Estimated by a model fitted to DFT

Within ML-predicted r2SCAN+rVV10, NbRu(101) [P4/mmm] on PdCoO2(01-12) [R-3m] is found to have a work of separation W_sep of 3.6 J/m2.
Within ML-predicted r2SCAN+rVV10, TaB2(10-11) [P6/mmm] on Ba2SnO4(001) [I4/mmm] (remark: this method failed a lab check: work of separation) is found to have a work of separation W_sep of 0.6 J/m2.
Within ML-predicted r2SCAN+rVV10, Cr3Si(110) [Pm-3n] on Nb(110) [Im-3m] is found to have a work of separation W_sep of 5.4 J/m2.
Cr(111) [Im-3m] on Mo(110) [Im-3m] was studied in ML-predicted r2SCAN+rVV10, where its work of separation W_sep equals 4.4 J/m2.
MoP(10-11) [P-6m2] on Mo2C(101) [Pbcn] was studied in ML-predicted r2SCAN+rVV10, where its work of separation W_sep equals 4.2 J/m2.
TiSi(210) [Pnma] on CuBSe2(110) [I-42d] was studied in ML-predicted r2SCAN+rVV10 (remark: this method failed a lab check: work of separation), where its work of separation W_sep equals 1.1 J/m2.
Within ML-predicted r2SCAN+rVV10, Co(100) [Fm-3m] on Pd13Te3(100) [Fd-3m] is found to have a work of separation W_sep of 3.3 J/m2.
YZn(111) [Pm-3m] on HfS2(0001) [P-3m1] was studied in ML-predicted r2SCAN+rVV10 (remark: this method failed a lab check: work of separation), where its work of separation W_sep equals 1.7 J/m2.
4H SiC(0001)A on Ba3Nb2O8(0001) [R-3m] was studied in ML-predicted r2SCAN+rVV10, where its work of separation W_sep equals 2.2 J/m2.
ZrSi2(010) [Cmcm] on RuP2(101) [Pnnm] was studied in ML-predicted r2SCAN+rVV10 (remark: this method failed a lab check: work of separation), where its work of separation W_sep equals 3.6 J/m2.
NiSb2(101) [Pnnm] on ZnCl2(110) [Pna21] was studied in ML-predicted r2SCAN+rVV10 (remark: this method failed a lab check: work of separation), where its work of separation W_sep equals 0.5 J/m2.
P4/nmm TaMoN(001) on Fm-3m TbTe(100) was studied in ML-predicted r2SCAN+rVV10, where its work of separation W_sep equals 1.2 J/m2.
SrAg5(0001) [P6/mmm] on Cu2HgGeS4(103) [I-42m] was studied in ML-predicted r2SCAN+rVV10 (remark: this method failed a lab check: work of separation), where its work of separation W_sep equals 1.5 J/m2.
CuAu3(110) [Pm-3m] on AgAlTe2(101) [I-42d] was studied in ML-predicted r2SCAN+rVV10 (remark: this method failed a lab check: work of separation), where its work of separation W_sep equals 1.3 J/m2.
P21/c TlAsS2(001) on P-4m2 AlGaAs2(100) [zincblende (110)] was studied in ML-predicted r2SCAN+rVV10, where its work of separation W_sep equals 0.4 J/m2.
MgGa2O4(001) covered by CuZn(110) was studied in ML-predicted r2SCAN+rVV10 (remark: this method failed a lab check: a work of adhesion's change between two substrates), where its work of separation W_sep equals 0.7 J/m2.